Rough figures, taken from calculations and perturbed at random.

In approximate DFT-r2SCAN, the free energy of grain boundary segregation associated with Sn-doped W at 550 K is about -1.37 eV.
If approximate DFT-r2SCAN is used for Se-doped Ta at 600 K, the resulting free energy of grain boundary segregation is -3.08 eV.
The short answer is that the approximate DFT-r2SCAN free energy of grain boundary segregation for Hg in Al at 500 K is about -0.5 eV.
For Re-doped Ni at 450 K, the free energy of grain boundary segregation expected from approximate DFT-r2SCAN is 0.0 eV.
The free energy of grain boundary segregation obtained with approximate DFT-r2SCAN for Sr in Ir at 750 K is about -2.46 eV.
For Br-doped Al at 550 K, approximate DFT-r2SCAN gives the free energy of grain boundary segregation as -1.31 eV.
In the approximate DFT-r2SCAN description of F-doped Pt at 600 K, the free energy of grain boundary segregation is about -0.59 eV.
With the approximate DFT-r2SCAN functional, the free energy of grain boundary segregation for Pb-doped Ni at 900 K works out to about -1.2 eV.
Next is Ba-doped Cu at 650 K, where approximate DFT-r2SCAN puts the free energy of grain boundary segregation at -1.9 eV.
Note on Rh in Pd at 900 K: free energy of grain boundary segregation with approximate DFT-r2SCAN is -0.33 eV.
Based on approximate DFT-r2SCAN, the free energy of grain boundary segregation for As-doped Au at 500 K is estimated at -0.31 eV.
Within approximate DFT-r2SCAN, the free energy of grain boundary segregation for Re-doped Pt at 500 K comes to about -0.14 eV.
For Tl-doped Ni at 500 K, approximate DFT-r2SCAN gives the free energy of grain boundary segregation as about -0.88 eV.
Approximate DFT-r2SCAN free energy of grain boundary segregation for Cr-doped Pt at 900 K: about 0.17 eV.
